Machine-learning estimates, not calculations

We ran estimated r²SCAN+rVV10 on C2/c Cu6Sn5(100) on F-43m AlAs(110) (remark: this method failed a lab check: work of separation) and found that its work of separation is 1.06 J/m². We ran estimated r²SCAN+rVV10 on tetragonal TiSb2(110) on top of orthorhombic Ag2SeO4(111) (remark: this method failed a lab check: work of separation) and found that its work of separation is 1.36 J/m².